Crystal, Method, Remark, low-frequency dielectric constant
"melt-quenched amorphous P2O5-Nb2O5-SiO2 (19.8 mol% SiO2 and 13.5 mol% Nb2O5, balance P2O5)", ML-DFT (r2SCAN), a learned potential made the glass, 7.11
"melt-quenched amorphous Ga2O3-ZnO-SiO2 (36.6 mol% ZnO and 22.5 mol% SiO2, balance Ga2O3)", ML-DFT (r2SCAN), a learned potential made the glass, 10.2
amorphous Al46Si32Hf22 oxynitride with 46% N, ML-DFT (r2SCAN), a learned potential made the glass, 11.4
a-Bi78Ge12C10, ML-DFT (r2SCAN), a learned potential made the glass, 31.9
"melt-quenched amorphous SiO2-La2O3 (28.2 mol% La2O3, balance SiO2)", ML-DFT (r2SCAN), a learned potential made the glass, 12.6
melt-quenched amorphous Si0.76Mg0.19Ca0.05O1.22N0.36, ML-DFT (r2SCAN), a learned potential made the glass, 6.62
"melt-quenched amorphous In2O3-Ga2O3-ZnO-SnO2 (17.6 mol% Ga2O3, 16.8 mol% ZnO and 15.1 mol% SnO2, balance In2O3)", ML-DFT (r2SCAN), a learned potential made the glass, 15.1
amorphous Hf49Ti29La22 oxide, ML-DFT (r2SCAN), a learned potential made the glass, 22.4
"melt-quenched amorphous GeO2-HfO2-TiO2-TeO2 (19 mol% HfO2, 17 mol% TiO2 and 6 mol% TeO2, balance GeO2)", ML-DFT (r2SCAN), a learned potential made the glass, 10.4
amorphous In14Fe5Se81, ML-DFT (r2SCAN), a learned potential made the glass, 13.7
amorphous Al51P38Y11 oxide, ML-DFT (r2SCAN), a learned potential made the glass, 6.68
melt-quenched amorphous Al0.74Sc0.14Y0.12O0.67N0.55, ML-DFT (r2SCAN), a learned potential made the glass, 12.5
melt-quenched amorphous B2O3-doped TiO2 (12.4 mol% B2O3), ML-DFT (r2SCAN), a learned potential made the glass, 22.8
amorphous In67Zn20Sn13 oxide, ML-DFT (r2SCAN), a learned potential made the glass, 15.7
melt-quenched amorphous Si0.93B0.07O0.84N0.75, ML-DFT (r2SCAN), a learned potential made the glass, 5.79
melt-quenched amorphous MgO-doped HfO2 (17 mol% MgO), ML-DFT (r2SCAN), a learned potential made the glass, 18.3
melt-quenched amorphous La0.78Hf0.22O0.91N0.47, ML-DFT (r2SCAN), a learned potential made the glass, 26.6
melt-quenched amorphous Zr0.47Hf0.47Sc0.06O0.81N0.78, ML-DFT (r2SCAN), a learned potential made the glass, 27.1
melt-quenched amorphous Si0.52B0.48O1.51N0.17, ML-DFT (r2SCAN), a learned potential made the glass, 3.85
amorphous In55Y34Zn6Ag5 oxide, ML-DFT (r2SCAN), a learned potential made the glass, 17.1
"melt-quenched amorphous HfO2-ZrO2-Al2O3-Ta2O5 (38.8 mol% ZrO2, 11.2 mol% Al2O3 and 6.5 mol% Ta2O5, balance HfO2)", ML-DFT (r2SCAN), a learned potential made the glass, 18.8
melt-quenched amorphous Si0.72Mg0.28O1.13N0.4, ML-DFT (r2SCAN), a learned potential made the glass, 6.93
"melt-quenched amorphous SiO2-BaO-MgO (17 mol% BaO and 8 mol% MgO, balance SiO2)", ML-DFT (r2SCAN), a learned potential made the glass, 6.41
melt-quenched amorphous Si0.7B0.22Ba0.08O0.69N0.75, ML-DFT (r2SCAN), a learned potential made the glass, 6.78